Task: estimate the ML-r2SCAN with HSE06 band edges result for Mg vacancy in MgZnAs2 (P212121) (remark: further charges may be stable).
Answer: (-1/0) thermodynamic transition level above the valence band edge 0.12 eV

Q: What does ML-r2SCAN+rVV10 with HSE06 band edges give for Y_O in Ba4Bi2O (I4mm) (remark: further charges may be stable)?
A: The (-1/0) thermodynamic transition level above the valence band edge is 0.95 eV.

Task: estimate the ML-HSE06 result for Ge on Sb's site in Pb4FeSb6S14 (P21/c) (remark: further charges may be stable).
Answer: (-1/0) thermodynamic transition level above the valence band edge 0.37 eV

Q: What does ML-HSE06 give for Ag_i in AgMo3AsS5 (C2/c) (remark: further charges may be stable)?
A: The (-1/0) thermodynamic transition level above the valence band edge is 1.17 eV.

Q: What does ML-r2SCAN with HSE06 band edges give for v_Sb in Y3Al3Sb4 (I-43d) (remark: further charges may be stable)?
A: The (-1/0) thermodynamic transition level above the valence band edge is 0.48 eV.

Q: What does ML-HSE06 give for v_C in calcium oxalate (CaC2O4) (P21/c) (remark: further charges may be stable)?
A: The (-1/0) thermodynamic transition level above the valence band edge is 3.56 eV.

Q: What does ML-HSE06 give for Mg_Al in ordered AlSb0.5As0.5 (I-42d) (remark: further charges may be stable)?
A: The (-1/0) thermodynamic transition level above the valence band edge is 0.07 eV.

Task: estimate the ML-HSE06 result for C_N in C8H15NO2 (P-1) (remark: further charges may be stable).
Answer: (-1/0) thermodynamic transition level above the valence band edge 4.43 eV

Task: estimate the ML-HSE06 result for Cd_Au in BaLaAuS3 (Cmcm) (remark: further charges may be stable).
Answer: (-1/0) thermodynamic transition level above the valence band edge 2.14 eV

Task: estimate the ML-HSE06 result for Li_Sr in SrSnGeO5 (P-1) (remark: further charges may be stable).
Answer: (-1/0) thermodynamic transition level above the valence band edge 1.07 eV

Q: What does ML-HSE06 give for v_Sb in Sb2SSe2 (R3m) (remark: further charges may be stable)?
A: The (-1/0) thermodynamic transition level above the valence band edge is 0.01 eV.

Task: estimate the ML-r2SCAN with HSE06 band edges result for Li_Sr in strontium selenite (SrSeO3) (P21/m) (remark: further charges may be stable).
Answer: (-1/0) thermodynamic transition level above the valence band edge 1.22 eV

Q: What does ML-r2SCAN+rVV10 with HSE06 band edges give for P_Se in BeZnSi2Se5 (P-42m) (remark: further charges may be stable)?
A: The (-1/0) thermodynamic transition level above the valence band edge is 0.81 eV.

Task: estimate the ML-r2SCAN with HSE06 band edges result for Li_Ca in calcium magnesium silicide (CaMgSi) (Pnma) (remark: further charges may be stable).
Answer: (-1/0) thermodynamic transition level above the valence band edge 0.00 eV

Q: What does ML-DD-RSH-CAM give for Pd_Hf in Hf3O3N2 (Cm) (remark: further charges may be stable)?
A: The (-1/0) thermodynamic transition level above the valence band edge is 1.69 eV.

Q: What does ML-r2SCAN with HSE06 band edges give for N_S in ordered AgCd0.5Zn1.5GaS4 (P1) (remark: further charges may be stable)?
A: The (-1/0) thermodynamic transition level above the valence band edge is 0.54 eV.

Q: What does ML-HSE06 give for Cd vacancy in CdN2S2 (C2/m) (remark: further charges may be stable)?
A: The (-1/0) thermodynamic transition level above the valence band edge is 0.97 eV.

Task: estimate the ML-r2SCAN with HSE06 band edges result for Ga_Sr in Sr(HF)(AsF6)2 (P21/c) (remark: further charges may be stable).
Answer: (-1/0) thermodynamic transition level above the valence band edge 5.30 eV

Task: estimate the ML-DD-RSH-CAM result for C_O in SrSnTeO6 (P312) (remark: further charges may be stable).
Answer: (-1/0) thermodynamic transition level above the valence band edge 5.48 eV

Q: What does ML-r2SCAN+rVV10 with HSE06 band edges give for Pt vacancy in PtSeO3 (C2/m) (remark: further charges may be stable)?
A: The (-1/0) thermodynamic transition level above the valence band edge is 0.30 eV.

Q: What does ML-HSE06 give for O vacancy in Y4(P2O6)3 (P21/c) (remark: further charges may be stable)?
A: The (-1/0) thermodynamic transition level above the valence band edge is 5.29 eV.

Task: estimate the ML-HSE06 result for As_O in PtTeO4 (C2/m) (remark: further charges may be stable).
Answer: (-1/0) thermodynamic transition level above the valence band edge 1.32 eV

Task: estimate the ML-r2SCAN with HSE06 band edges result for Sn on Sc's site in KSc2AgSe4 (I4mm) (remark: further charges may be stable).
Answer: (-1/0) thermodynamic transition level above the valence band edge 0.57 eV

Task: estimate the ML-DD-RSH-CAM result for Sb on Ga's site in GaIn4Sb5 (Imm2) (remark: further charges may be stable).
Answer: (-1/0) thermodynamic transition level above the valence band edge 0.83 eV